# Properties predicted by machine learning for known or invented materials (not calculations)

We ran ML-r2SCAN+U on the In$_2$Zn$_2$O$_7$(010) surface (No. 8) (from the bulk band edges) and found that its conduction band minimum below the vacuum level is 4.36 eV.